# A fitted model's guesses (not simulated directly)

Calculations on the monoclinic C11H12F2O4 (100) surface (C2, #5) with ML-r²SCAN+rVV10 yield an E_vac − E_VBM of 5.6 eV.